Output of a DFT surrogate for known or invented materials (not first-principles results)

Compound	Method	Remark	Electron barrier height [eV]
Zr3Ir deposited on AlGaN2(000-1)	ML-r2SCAN with HSE06 band edges	this method failed a lab check	1.56
Ti3AlC2 deposited on β-Ga2O3(-201)	ML-r2SCAN with HSE06 band edges	this method failed a lab check	-0.36
Pd3Sn on InGaAs2(001)	ML-r2SCAN with HSE06 band edges	this method failed a lab check	0.03
PtSi deposited on 4H-SiC(0001)	ML-r2SCAN with HSE06 band edges	this method failed a lab check	1.83
YIr2 on AlGaN2(10-10)	ML-r2SCAN with HSE06 band edges	this method failed a lab check	2.44
WP2 on diamond(001)	ML-r2SCAN with HSE06 band edges	this method failed a lab check	4.20
YRh5 deposited on ZnO(000-1)	ML-r2SCAN with HSE06 band edges	this method failed a lab check	-0.12
CoGa3 deposited on In2AsP(001)	ML-r2SCAN with HSE06 band edges	this method failed a lab check	-0.04